## Sc5Sb4Se (space group I4/m), (001) surface
ML-r2SCAN+rVV10 results
electron work function: 3.93 eV

## CaPdIn2 (space group Cmcm), (001) surface
ML-DFT-r2SCAN results
surface energy: 1.02 J m-2

## Ir4Si (space group I4/m), (121) surface
ML-DFT-r2SCAN results
electron work function: 5.30 eV

## junction between In₀.₉₃₇₅Ga₀.₀₆₂₅As₀.₆₂₅P₀.₃₇₅ and In₀.₁₂₅Ga₀.₈₇₅As₀.₁₂₅Sb₀.₈₇₅, pseudomorphic on InAs(001)
ML-HSE06 + spin-orbit coupling results
remark: this method failed a lab check
E_v(first layer) - E_v(second layer): -0.63 eV

## (110)-oriented Y₃Zn₃Si surface (space group Imm2)
ML-RPBE results
E_ad of H using RPBE: -0.68 eV

## C₁₅H₁₁NOS₂ (space group P-1)
ML-r2SCAN+rVV10 results
m_h: 6.9 m0

## Ca₁₅Ge₈P₄ (space group P2₁/c)
ML-DFT-r2SCAN results
predicted band gap: 0.00 eV

## Cd₃Rh electrode on a-HfO₂
ML-DFT-r2SCAN results
remark: a learned potential made the glass; this method failed a lab check
EWF: 3.84 eV

## V₃Sn/6H-SiC(0001) metal-semiconductor junction
ML-DFT-r2SCAN results
areal energy density of the interface: 1.63 J m-2

## Ta2AuSn3 (space group C2221), Sn migration by the interstitial mechanism, path: the easiest
ML-r2SCAN on a learned potential's paths results
activation barrier for hopping: 0.44 eV

## C₈H₁₈N₄O₃ (space group C2/c), O-site vacancy, growth conditions giving the lowest defect formation energy
ML-r2SCAN with HSE06 band edges results
remark: further charges may be stable
energy of defect formation with the Fermi level at the gap centre: 1.32 eV

## Ba₇Bi₆InO₂₁ (space group P4/n)
ML-DFT-r2SCAN results
K_0: 122 GPa